Machine-learning estimates for possibly hypothetical materials (not first-principles results):

amorphous As46Sc7In10Te37 was studied in ML-r²SCAN+rVV10 (remark: a learned potential made the glass), where its energy of formation equals -0.12 eV per atom.
amorphous Co86P7Si7 was studied in ML-DFT-r2SCAN (remark: a learned potential made the glass), where its energy of formation equals -0.02 eV per atom.